| Formula | Symmetry | Case | Method | Result |
|---|---|---|---|---|
| ordered Mg<sub>0.2</sub>Zn<sub>0.8</sub>Se | R3m, rhombohedral | (11-20)-oriented surface | ML-r2SCAN+rVV10 | average surface stress (f<sub>xx</sub> + f<sub>yy</sub>)/2 (positive in tension) 0.29 N/m |
| Tl<sub>3</sub>Sc<sub>3</sub>BaCs<sub>2</sub>O<sub>8</sub> | P2<sub>1</sub>/m, monoclinic | - | ML-r2SCAN + spin-orbit coupling | valence-band spin-splitting energy 0.00 meV |
| AuCoY<sub>2</sub>C | P4/mmm, tetragonal | - | ML-DFT-r2SCAN | fractional change in magnetic moment per fractional change in volume 2.55 |
| Cu2FeSnTe4 | I-42m | - | ML-r2SCAN shifted to the HSE06 gap | index of refraction at 589 nm 3.17 |
| OsRuNaKO<sub>6</sub> | R-3, rhombohedral | - | ML-r2SCAN+rVV10 | Θ<sub>D</sub> from the first moment of the phonon DOS 641 K |
| NiSnFe<sub>2</sub>O<sub>6</sub> | R-3, rhombohedral | - | ML-r2SCAN+U | largest magnetic moment from the spin density integrated over an atomic sphere 3.93 μB |
| CdCsSb | Pbca, orthorhombic | - | ML-r2SCAN+rVV10 | vibrational contribution to the free energy at 100 K 1.1 meV atom⁻¹ |
| CuSc<sub>8</sub>Se<sub>4</sub>S<sub>3</sub> | R-3m, rhombohedral | - | ML-DFT-r2SCAN | v<sub>t</sub> 3.36 km s⁻¹ |